The numbers that follow are not calculations or measurements: all are machine-learned estimates of what the specified method would give. Some random noise has been added.

Density functional theory with ML-r2SCAN puts the energy of segregation (dopant at the optimal interface site minus dopant in the semiconductor) for B on the Si sublattice at the boundary between Si (110) and a film of Be (remark: an idealized interface) at -0.8 eV.
The segregation energy per dopant atom for one Zn atom in an interstitial position at the boundary between Si (110) and a film of PdGa<sub>5</sub> (remark: an idealized interface), according to ML-r2SCAN, is -2.0 eV.
For reference, the ML-HSE06 pairing energy for neutral defects (positive if bound) for the (Ba_Ca + Au_i) complex in CaF2 (Fm-3m) is 0.7 eV.
ML-r2SCAN puts the interfacial segregation energy for the Mn_i defect at the interface that SiGe (100) forms with TaRh<sub>3</sub> (relaxed from COD 1537859) (remark: an idealized interface) at about -1.7 eV.
For a substitutional Al atom at the interface of FeCo<sub>2</sub>Si (Heusler type) on Si (110) (remark: an idealized interface), ML-r2SCAN gives the segregation energy (dopant energy at the best interface site minus that inside the semiconductor) as about -1.60 eV.
For the separation energy per unit area (after relaxation, impurity kept on the side that minimizes the energy) for HfO<sub>2</sub> (-111) (baddeleyite structure) covered first with 9.2e14 O atoms per square centimetre and then with Ru (0001) (remark: not checked against measurements), the ML-r2SCAN value is about 0.6 J m⁻².
ML-r2SCAN puts the impurity-modified work of separation for the interface between Mo (110) and NbC (001) (rock salt structure) containing a sheet density of 7.0e14 N atoms per cm² (remark: not checked against measurements) at about 1.8 J m⁻².
ML-HSE06 | the Bᵢ-Hf(Ga) complex in zinc-blende gallium(III) phosphide (F4̄3m) | association energy (neutral defects, energy released on pairing) | about 1.3 eV
According to ML-HSE06, the binding energy Eb (positive means attraction) for neutral defects for substitutional hydrogen on the oxygen site neighboring the titanium interstitial in ZnO equals 0.83 eV.
Going by ML-r2SCAN, the work of adhesion (energy per area to part the interface into relaxed surfaces, leaving the impurity where the energy is lower) for NaTaO<sub>3</sub> (010) (orthorhombic perovskite structure) coated with Cu (111), with H at a dose of 1.1e15 cm^-2 at the boundary (remark: not checked against measurements) should be 0.4 J m⁻².
Next is La-site Si adjacent to the H interstitial in rhombohedral AlLaO3 (R-3c, no. 167), where ML-HSE06 puts the binding energy Eb for neutral defects (positive if bound) at 3.1 eV.
Question: For the Cu (001)/ZrC (110) (rock salt structure) junction incorporating 14.1 atoms/nm² of C (remark: not checked against measurements), what is the work of separation (relaxed, with the impurity staying on whichever surface gives the lower energy) in ML-r2SCAN? Answer: 1.51 J m⁻².
Applied to the Pd–Mn complex (Pd(Ga)–Mn(i)) in gallium monophosphide (GaP), ML-HSE06 gives the binding energy (positive if they attract) (between neutral defects) as 1.47 eV.
Our ML-r2SCAN+rVV10 estimate of the work of separation (relaxed, with the impurity staying on whichever surface gives the lower energy) for the Cr (110)/MgO (001) (rock salt structure) junction incorporating an amount of H equivalent to 0.17 ML (remark: this method failed a lab check: a work of adhesion's change between two substrates) is 1.0 J m⁻².
For reference, the ML-r2SCAN+rVV10 relaxed interfacial work of separation for the interface between Pt (111) and Pt-terminated PtCoO<sub>2</sub> (0001) (delafossite structure) containing a sheet density of 6.3e14 N atoms per cm² (remark: this method has passed no lab check, and failed one on pairs that react) is 2.9 J m⁻².
